According to ML-DFT-r2SCAN, Na3Sr7CuO19 in P4/mmm (at 300 K) has a monoisotopic lattice thermal conductivity of 2.67 W m⁻¹ K⁻¹.
According to ML-r2SCAN+rVV10, monoclinic AlMgCaNaS₄ in Pc (temperature: 300) has an average LTC at 300 K excluding isotope scattering, from r2SCAN Boltzmann transport calculations of 2.58 W m⁻¹ K⁻¹.
At the ML-DFT-r2SCAN level, orthorhombic NbInSr₄O₈ in Cmmm (temperature: 300 K) shows a monoisotopic lattice thermal conductivity of 2.08 W m⁻¹ K⁻¹.
According to ML-r2SCAN+U, orthorhombic ZnFe₂O₄ (zinc ferrite) in Cmcm (temperature: 300 K) has a monoisotopic lattice thermal conductivity of 4.8 W m⁻¹ K⁻¹.
According to ML-r2SCAN+rVV10, rhombohedral SmNaO₂ in R3̄m (temperature: 300 K) has a monoisotopic lattice thermal conductivity of 6.4 W m⁻¹ K⁻¹.
According to ML-DFT-r2SCAN, cubic V₄Cu₂Si₃PbO₁₆ in P4̄3m (temperature: 300) has an average LTC at 300 K excluding isotope scattering, from r2SCAN Boltzmann transport calculations of 1.76 W m⁻¹ K⁻¹.
At the ML-DFT-r2SCAN level, tetragonal ErScAs₂O₆ in I4̄ shows an average LTC at 300 K excluding isotope scattering, from r2SCAN Boltzmann transport calculations of 3.5 W m⁻¹ K⁻¹.
At the ML-r2SCAN+rVV10 level, orthorhombic SrMg₃O₄ in Cmmm shows an average LTC at 300 K excluding isotope scattering, from r2SCAN Boltzmann transport calculations of 5.4 W m⁻¹ K⁻¹.
At the ML-DFT-r2SCAN level, orthorhombic V₂RaO₄ in Cmmm (temperature: 300) shows an average LTC at 300 K excluding isotope scattering, from r2SCAN Boltzmann transport calculations of 8.7 W m⁻¹ K⁻¹.
At the ML-r2SCAN+rVV10 level, orthorhombic Cd₅ZnBe₈S₁₄ in Pmmn (temperature: 300) shows an average LTC at 300 K excluding isotope scattering, from r2SCAN Boltzmann transport calculations of 7.3 W m⁻¹ K⁻¹.
At the ML-r2SCAN+U level, orthorhombic BaMnO₃ (barium manganite) in Cmcm (temperature: 300 K) shows a monoisotopic lattice thermal conductivity of 9.4 W m⁻¹ K⁻¹.
According to ML-DFT-r2SCAN, monoclinic C₆H₆MnN₄S₂ in P2₁/c (temperature: 300 K) has a monoisotopic lattice thermal conductivity of 1.11 W m⁻¹ K⁻¹.
According to ML-DFT-r2SCAN, monoclinic Al₂Cu₂Te₃Se in C2 has an average LTC at 300 K excluding isotope scattering, from r2SCAN Boltzmann transport calculations of 8.5 W m⁻¹ K⁻¹.
According to ML-DFT-r2SCAN, cubic BeZn₃S₄ in P4̄3m (temperature: 300) has an average LTC at 300 K excluding isotope scattering, from r2SCAN Boltzmann transport calculations of 22.1 W m⁻¹ K⁻¹.
At the ML-r2SCAN+U+rVV10 level, rhombohedral MgCl₂ (magnesium chloride) in R3̄m (temperature: 300 K) shows a monoisotopic lattice thermal conductivity of 8.0 W m⁻¹ K⁻¹.
According to ML-DFT-r2SCAN, Ba3Ca3Si2GeO12 in P1 (at 300 K) has a monoisotopic lattice thermal conductivity of 1.19 W m⁻¹ K⁻¹.
According to ML-DFT-r2SCAN, monoclinic MoTl₂TaLa₆S₁₆ in P2₁ (temperature: 300 K) has a monoisotopic lattice thermal conductivity of 0.76 W m⁻¹ K⁻¹.
At the ML-DFT-r2SCAN level, CaSr2NiO4 in Imma shows an average LTC at 300 K excluding isotope scattering, from r2SCAN Boltzmann transport calculations of 5.9 W m⁻¹ K⁻¹.
According to ML-r2SCAN+U, tetragonal Mg₂Cu₂O₃ in P4/mmm (temperature: 300 K) has a monoisotopic lattice thermal conductivity of 14.7 W m⁻¹ K⁻¹.
At the ML-r2SCAN+rVV10 level, orthorhombic Be₂CdS₃ in Cmc2₁ (temperature: 300) shows an average LTC at 300 K excluding isotope scattering, from r2SCAN Boltzmann transport calculations of 12.5 W m⁻¹ K⁻¹.
According to ML-DFT-r2SCAN, hexagonal InNiY₃S₇ in P6₃ (temperature: 300 K) has a monoisotopic lattice thermal conductivity of 1.34 W m⁻¹ K⁻¹.
At the ML-DFT-r2SCAN level, MgTa2O4 in Pbcn (at 300 K) shows a monoisotopic lattice thermal conductivity of 24.4 W m⁻¹ K⁻¹.
At the ML-DFT-r2SCAN level, BiFeO3 in R3c (at 300 K) shows a monoisotopic lattice thermal conductivity of 3.7 W m⁻¹ K⁻¹.
According to ML-DFT-r2SCAN, Sb2Se5 in C2/c (temperature: 300) has an average LTC at 300 K excluding isotope scattering, from r2SCAN Boltzmann transport calculations of 0.66 W m⁻¹ K⁻¹.